Machine-learning estimates, not calculations

## monoclinic HfO2 in P21/c, extra N atom between lattice sites with Ag substituting for Hf as its nearest neighbour
ML-estimated HSE06 results
complex binding energy, Ag_Hf(-3) + N_i(+1) → Ag_Hf–N_i(-2): 1.83 eV

## 4H-SiC, As_Si-Sb_Si complex
ML-estimated HSE06 results
binding energy, neutral complex from neutral partners: -0.06 eV